Machine-learning estimates, not calculations

Compound  Theory  Remark  Work of separation [J/m²]
LaOBr(001) (P4/nmm) on top of MoS2(0001) (P63/mmc)  surrogate r2SCAN+rVV10  -  0.23
Ni3P(100) (I-4) on top of VIr3(100) (Pm-3m)  surrogate r2SCAN+rVV10  -  4.71
Nb(110) coating on GaN(11−20)  surrogate r2SCAN+rVV10  this method failed its lab check  3.01
Ni(100) (Fm-3m) on top of AuZn(111) (Pm-3m)  surrogate r2SCAN+rVV10  -  3.23
P213 PdGa(100) on R-3c AlF3(01-12)  surrogate r2SCAN+rVV10  this method failed a lab check: work of separation  0.39
TiN(001) coating on Mo2N(100)  surrogate r2SCAN+rVV10  this method has passed no lab check, and failed one on pairs that react  3.54
V3B2(110) (P4/mbm) on top of Mo(100) (Im-3m)  surrogate r2SCAN+rVV10  -  5.19
Ir(111) (Fm-3m) on top of AlP(110) (F-43m)  surrogate r2SCAN+rVV10  this method failed a lab check: work of separation  3.21